ML-r²SCAN+D3 predicts that a-As34Ge18Ga48 (remark: a learned potential made the glass) has an estimated band gap Eg excluding band-tail states of 1.58 eV.

ML-r²SCAN+D3 gives a-Ge34As18Se48 (remark: a learned potential made the glass) an estimated band gap Eg excluding band-tail states of 1.46 eV.

ML-r2SCAN gives amorphous 70.1SiO2-29.9Al2O3 (mol%) (remark: a learned potential made the glass) an estimated electronic band gap taking tail states into account of 4.61 eV.

ML-HSE06 gives amorphous Si15Se70Ge15 (remark: a learned potential made the glass) an estimated band gap Eg excluding band-tail states of 2.52 eV.

ML-HSE06 gives amorphous C77Al13Ti10 oxide (remark: a learned potential made the glass) an estimated electronic band gap taking tail states into account of 4.53 eV.

ML-r²SCAN+D3 predicts that a-As28Sb27Se32Te13 (remark: a learned potential made the glass) has an estimated band gap Eg excluding band-tail states of 1.26 eV.

ML-HSE06 predicts that a-Ge49Si21S30 (remark: a learned potential made the glass) has an estimated band gap Eg excluding band-tail states of 1.78 eV.

ML-r²SCAN+D3 gives a-As55Ge7Si10Te28 (remark: a learned potential made the glass) an estimated band gap Eg excluding band-tail states of 1.20 eV.

ML-r²SCAN+D3 gives a-As36Ge24S13Se27 (remark: a learned potential made the glass) an estimated band gap Eg excluding band-tail states of 1.48 eV.

ML-r2SCAN gives amorphous 59MgO-29SiO2-12TiO2 (mol%) (remark: a learned potential made the glass) an estimated electronic band gap taking tail states into account of 3.41 eV.

ML-r2SCAN predicts that amorphous 37.9Al2O3-53.8TiO2-8.3SiO2 (mol%) (remark: a learned potential made the glass) has an estimated electronic band gap taking tail states into account of 3.05 eV.

ML-r²SCAN+D3 gives a-Ge24Sb22Te30Se24 (remark: a learned potential made the glass) an estimated band gap Eg excluding band-tail states of 1.13 eV.

ML-HSE06 gives a-Ga31S25Se44 (remark: a learned potential made the glass) an estimated band gap Eg excluding band-tail states of 2.39 eV.

ML-r2SCAN gives a-Ti0.59Ge0.41O1.556N0.296 (remark: a learned potential made the glass) an estimated electronic band gap taking tail states into account of 2.40 eV.

ML-HSE06 gives a-Sb26Ge15S59 (remark: a learned potential made the glass) an estimated band gap Eg excluding band-tail states of 2.50 eV.

ML-r²SCAN+D3 predicts that a-Si16Ge4Se72S8 (remark: a learned potential made the glass) has an estimated band gap Eg excluding band-tail states of 1.91 eV.

ML-r²SCAN+D3 gives a-Ge20Sb28Si7Te45 (remark: a learned potential made the glass) an estimated band gap Eg excluding band-tail states of 0.99 eV.

ML-r²SCAN+D3 gives a-Ge32Sb7Te61 (remark: a learned potential made the glass) an estimated band gap Eg excluding band-tail states of 0.91 eV.

ML-HSE06 predicts that amorphous 74SiO2-15.5MgO-6.1Y2O3-4.4Sc2O3 (mol%) (remark: a learned potential made the glass) has an estimated electronic band gap taking tail states into account of 5.74 eV.

ML-HSE06 gives amorphous Y44Ga43Co13 oxynitride with 25% N (remark: a learned potential made the glass) an estimated electronic band gap taking tail states into account of 3.57 eV.

ML-HSE06 gives a-As31Al16Te46Se7 (remark: a learned potential made the glass) an estimated band gap Eg excluding band-tail states of 1.58 eV.

ML-r2SCAN predicts that amorphous Sb87Mg8La5 oxide (remark: a learned potential made the glass) has an estimated electronic band gap taking tail states into account of 2.45 eV.

ML-HSE06 predicts that amorphous Ge43As13Se44 (remark: a learned potential made the glass) has an estimated band gap Eg excluding band-tail states of 1.75 eV.

ML-r²SCAN+D3 gives a-Ge13Ga10Te77 (remark: a learned potential made the glass) an estimated band gap Eg excluding band-tail states of 0.93 eV.